crystal  symmetry  theory  remark  predicted lowest direct bandgap [eV]
NiSrSbO$_{6}$  P$\bar{3}$1c  ML-r2SCAN+U  -  1.02
OsCuO$_{2}$  P2$_{1}$/m  ML-r2SCAN meta-GGA  -  0.51
Sm$_{3}$AmO$_{6}$  R3  ML-HSEsol  4f levels left out  3.39
Rb2SnGeTe4  P21/c  ML-HSE06 hybrid DFT  -  1.69
LaTiS3  Pnma  ML-r2SCAN+U  -  0.49
WTiNa$_{3}$O$_{5}$  C2/m  ML-r2SCAN+U  -  1.59
Ag$_{2}$EuSrTe$_{2}$I$_{2}$  P4mm  ML-r2SCAN meta-GGA  -  0.59
WCd$_{3}$K$_{2}$Cl$_{2}$O$_{6}$  Pnma  ML-r2SCAN+rVV10  -  3.02
C24H28La2O26  P-1  ML-r2SCAN+rVV10  -  2.82
Mn$_{2}$F$_{3}$I  C2/m  ML-r2SCAN+U+rVV10  -  3.37
strontium pyroantimonate  Cmc2$_{1}$  ML-HSE06 hybrid DFT  -  3.55
CuAlCPN4  I-4  ML-r2SCAN meta-GGA  -  1.06
Ba3Al4Ga2Se12  C2/c  ML-r2SCAN+rVV10  -  2.60
C$_{16}$H$_{22}$La$_{2}$O$_{14}$P$_{4}$  P$\bar{1}$  ML-HSE06 hybrid DFT  -  4.91
BaAl2O4  Cc  ML-HSE06 hybrid DFT  -  5.91
Nb$_{2}$TlPS$_{10}$  Pc  ML-HSE06 hybrid DFT  -  2.28
VP2O7  Pa-3  ML-r2SCAN meta-GGA  -  1.07
KY3H2F8  F-43m  ML-HSE06 hybrid DFT  -  7.52
Nb$_{2}$Ti$_{2}$AcLi$_{3}$O$_{12}$  Pn$\bar{3}$  ML-HSE06 hybrid DFT  -  3.88
InK$_{2}$Cl$_{4}$F  P4/mmm  ML-r2SCAN+rVV10  -  3.94
BeMg$_{3}$Ca$_{2}$Sb$_{4}$  Fdd2  ML-HSEsol  -  1.08
B7H6Cl2N2S  P-1  ML-r2SCAN+rVV10  -  3.64
Mg$_{4}$F$_{4}$Ag$_{2}$O$_{4}$S  P$\bar{1}$  ML-r2SCAN+rVV10  -  2.11
Y$_{3}$Ga$_{2}$Si$_{2}$AgTe$_{8}$  R$\bar{3}$  ML-HSE06 hybrid DFT  -  1.40